Approximate values from a learned model for known or invented materials:

Within ML-r²SCAN, a (001) slab of La2Co2Ge2Pd3RuRh2 (space group P-4m2, No. 115) is found to have a surface energy of 1.45 J m-2.

Within an ML model of a learned potential, amorphous Sb28As9Te50S13 is found to have a ρ of 5.57 g cm⁻³.

A (10-10) slab of C14 Laves phase LuOs2 was studied in ML-r²SCAN, where its surface energy equals 2.46 J m-2.

amorphous Si0.83W0.17Ox was studied in ML-r²SCAN (remark: a learned potential made the glass), where its dielectric constant κ (static) equals 4.60.

Mg5Ta3N8 (space group C2/m) was studied in ML-r²SCAN, where its estimated bandgap equals 0.00 eV.

Within ML-r²SCAN+rVV10 with HSE06 band edges, Ir(001) bonded to ScN(001) (rock salt type) is found to have a Schottky barrier to the conduction band of 0.06 eV.

Within ML-r²SCAN, Ge8Te6SeS (space group P-3m1) (at 300 K) is found to have a κL (isotopically pure) of 2.13 W/m·K.

a largely disordered ScTc/a-SiO2 gate stack was studied in ML-r²SCAN (remark: a learned potential made the glass), where its unrelaxed W_sep equals 3.70 J m-2.